Estimated by a model fitted to DFT

[estimated hybrid DFT (HSE06)] 4H-SiC, vanadium incorporated on the silicon sublattice complexed with germanium incorporated on the carbon sublattice (remark: shallow levels aren't counted): transition level above valence band (0/-1) = 2.18 eV
[ML-HSE06] zinc-blende ZnS, Zn on the S sublattice in the first coordination shell of As occupying one Zn site: binding energy of the complex formed via As_Zn(-1) + Zn_S(-1) → As_Zn–Zn_S(-2) = 1.59 eV
[ML-estimated r2SCAN] LiTaO3, +1 state of mobile interstitial Ga, rhombohedral: migration barrier = 1.07 eV
[ML-predicted HSE06] cubic BN, complex of an As atom occupying a B site and interstitial B: binding energy (positive if they attract) (As_B(0) + B_i(+1) → As_B–B_i(+1)) = 1.75 eV
[estimated HSE06] sapphire (Al2O3), nearest-neighbor pair of Se at an O site and Ga at an Al site (remark: shallow levels aren't counted): transition level above valence band (0/-2) = 7.23 eV
[surrogate HSE06] rock-salt MgO, Al_Mg-Be_i pair: equilibrium binding energy at the conduction band's bottom = 0.42 eV
[ML-predicted HSE06] HfZrO4 (space group Pc), gallium substituting for zirconium paired with a lanthanum atom occupying a zirconium site, an ordered alloy (remark: shallow levels aren't counted): +1/0 level, VBM-referenced = 0.68 eV
[estimated HSE06] 2H-WS2 (space group P63/mmc), complex of phosphorus replacing a tungsten atom and interstitial nitrogen: binding energy (positive if they attract) (between neutral defects) = 1.68 eV